Neural-network predictions for materials that may not exist (not first-principles results)

Q: What does ML-r2SCAN+rVV10 give for TiIrS4 [#51]?
A: The cohesive energy is 5.05 eV/atom.

Task: estimate the ML-r²SCAN result for Y3RhNi2InGe2 [#38].
Answer: absorption of a small sphere in water (400 to 700 nm) 14.0 μm²/μm³